Estimated by a model fitted to DFT

{"compound": "4H-SiC", "space_group": "P63mc", "system": "Ge on C's site next to Mg on Si's site", "method": "ML-HSE06", "binding energy Eb ((Ge_C-Mg_Si) (q = +2) formed from Ge_C (q = +1) + Mg_Si (q = +1), positive if bound) [eV]": 1.43}